Machine-learning estimates, not calculations

ZrRu (111) on SrMg2As2 (10-11) | ML-r2SCAN+rVV10 (remark: this method failed a lab check: work of separation) | W_sep 2.17 J m⁻²
InN (0001)A on Sb2TeSe2 (0001) | ML-r2SCAN+rVV10 | W_sep 0.77 J m⁻²
Pm-3m Na3OCl(100) on P-6m2 GaSe(0001) | ML-r2SCAN+rVV10 | W_sep 0.33 J m⁻²
Ti (10-11) on BAs (111)A | ML-r2SCAN+rVV10 (remark: this method failed a lab check: work of separation) | W_sep 4.05 J m⁻²
RuAl (100) on TiAl3 (001) | ML-r2SCAN+rVV10 | W_sep 5.61 J m⁻²
MgCl2 (0001) on Rb2O (111) | ML-r2SCAN+rVV10 | W_sep 0.23 J m⁻²
P63/mmc Os(0001) on I4/mmm MoSi2(001) | ML-r2SCAN+rVV10 | W_sep 4.38 J m⁻²
Ni3Si (110) on TiTc (110) | ML-r2SCAN+rVV10 | W_sep 4.89 J m⁻²
Fm-3m TbAs(100) on Pna21 BiInO3(100) | ML-r2SCAN+rVV10 (remark: this method failed a lab check: work of separation) | W_sep 1.3 J m⁻²
t-ZrO2 (001) on CaSb2O6 (10-12) | ML-r2SCAN+rVV10 | W_sep 1.59 J m⁻²
P-3m1 Zr5Te6(10-11) on Fm-3m NdSe(100) | ML-r2SCAN+rVV10 | W_sep 0.68 J m⁻²
P6/mmm YSi2(10-10) on Fm-3m LaTe(100) | ML-r2SCAN+rVV10 | W_sep 1.29 J m⁻²